monolayer PbI2 on Cu(100) by ML-r2SCAN+rVV10 → unrelaxed work of separation W<sub>sep</sub> 0.5 J/m²
TaInCuSi<sub>7</sub>Ir<sub>3</sub> (space group P2<sub>1</sub>), Va<sub>Ta</sub><sup>0</sup>, Ta-rich growth conditions by ML-r2SCAN → defect formation enthalpy ΔH<sub>f</sub> 2.7 eV
amorphous Sb74Sc23Al3 oxide by an ML model of a learned potential → density (d) 4.3 g/cm^3
SrSi4 (space group I-42d) by ML-r2SCAN → intrinsic resistivity at 300 K 37 μΩ-cm
amorphous B<sub>27</sub>Co<sub>6</sub>Fe<sub>67</sub> by ML-r2SCAN (remark: a learned potential made the glass) → mass per unit volume 7.3 g/cm^3
CaSe (100)/Ge (110) interface, fit 2 by ML-r2SCAN+rVV10 (remark: this method failed a lab check) → interface separation energy 0.4 J/m²
amorphous Ti55Mg26Si12Y7 oxide by an ML model of a learned potential → density (d) 3.9 g/cm^3
Mg (space group I4/mmm), La in dilute solid solution by ML-r2SCAN → solution energy relative to the elemental solute 0.3 eV
amorphous Mo<sub>57</sub>W<sub>21</sub>Y<sub>22</sub> by ML-r2SCAN (remark: a learned potential made the glass; the modulus is about 15% above a fully relaxed glass's) → Young modulus 101 GPa
Sr<sub>2</sub>Ni<sub>2</sub>ZrSe<sub>5</sub> (space group C2/m) by ML-r2SCAN → ΔE<sub>f</sub> -1.4 eV atom⁻¹
ZnCoTe<sub>3</sub>O<sub>8</sub> (space group C2) by ML-r2SCAN+U (remark: without LO-TO splitting) → highest optical phonon frequency at Γ 778 cm^-1
Zn<sub>2</sub>Cu<sub>2</sub>SiTeSe<sub>4</sub> (space group Cm), Cu<sub>i</sub> migration, ion charge: 1, path: the easiest by ML-HSE06 on a learned potential's paths → E<sub>mig</sub> 0.2 eV
amorphous Al<sub>2</sub>O<sub>3</sub>-Ta<sub>2</sub>O<sub>5</sub>-ZrO<sub>2</sub> (36.8 mol% Al<sub>2</sub>O<sub>3</sub> and 23.2 mol% Ta<sub>2</sub>O<sub>5</sub>, balance ZrO<sub>2</sub>) by ML-r2SCAN+rVV10 (remark: a learned potential made the glass) → Young modulus 128 GPa
LiP3O8 (space group Cmmm) by ML-HSE06 → predicted energy band gap 6.7 eV
(010) LiIn<sub>5</sub>Te<sub>8</sub> surface (space group C2) by ML-r2SCAN+rVV10 → γ<sub>surf</sub> 0.5 J/m²
CdSi<sub>3</sub>Ag<sub>2</sub>Te<sub>3</sub>Se<sub>4</sub> (space group P-1) by ML-GW (G0W0 from HSE06) → predicted energy band gap 2.3 eV
Tl<sub>2</sub>CrCe<sub>3</sub>O<sub>12</sub> (space group C2/m) by ML-r2SCAN+U → predicted energy band gap 1.4 eV
SrHfO<sub>3</sub> (001)/Co (0001) interface by ML-r2SCAN+rVV10 with HSE06 band edges → n-type barrier height 2.0 eV
P43212 ZnP2(001) on Fm-3m SrO(100) by ML-r2SCAN+rVV10 with HSE06 band edges → VBO (ZnP<sub>2</sub> − SrO) 1.5 eV
K₃PaAc₂S₆ (space group C2/m) by ML-HSE06 → predicted energy band gap 0.1 eV
(100) Mo<sub>2</sub>Ni surface (space group I4/mmm) by an ML model of the study of adsorption in HSE06 (starting from r2SCAN's structures) → S adsorption energy (HSE06) -3.2 eV
Sr4SiAs4 (space group P42/nmc) by ML-r2SCAN and r2SCAN+rVV10 → ε<sub>inf</sub> 8
Rb4NiAuP2 (space group C2/m) by ML-r2SCAN+rVV10 → hole effective mass 2.6 m₀
LiIn<sub>2</sub>AlAs<sub>2</sub>Se<sub>2</sub> (space group P-4m2) by ML-r2SCAN+rVV10 → K<sub>0</sub> 49 GPa